Approximate values from a learned model (not first-principles results)

At the ML-r2SCAN+rVV10 level, a (131)-oriented surface of orthorhombic Sb₃S in Cmcm, No. 63 shows a surface energy of 0.32 J/m2.

At the ML-r2SCAN+rVV10 level, ruthenium(0001) bonded to vanadium pentoxide (001) (remark: this method failed a lab check) shows a work of separation of 1.36 J/m².

According to ML-r2SCAN+rVV10 with HSE06 band edges, O replacing P (O_P) in orthorhombic ordered HgAs₁.₅P₀.₅ in P2₁2₁2₁, No. 19 (remark: further charges may be stable) has a transition level above valence band (0/-1) of 0.45 eV.

At the ML-r²SCAN level, non-crystalline Co₅₃Fe₂₅B₂₂ (remark: a learned potential made the glass) shows a density of 7.99 g/cm³.

According to ML-r2SCAN+rVV10, a (011̄8)-oriented surface of rhombohedral Rb₃TlCl₄ in R3̄m, No. 166 has a surface energy of 0.23 J/m2.

According to an ML model of the study of adsorption in HSE06 (starting from r2SCAN's structures), a (010)-oriented surface of monoclinic Cu₂CdGeTe₃S in Cm, No. 8 has an adsorption energy of H by HSE06 of 0.62 eV.

At the ML-r²SCAN level, MnCrIr3Rh3 in Pm shows a plasma frequency of 3.88 eV.

At the ML-r2SCAN+U level, orthorhombic Mn₃ClF₅ in Cmmm, No. 65 shows a mean electron effective mass of 0.50 m_e.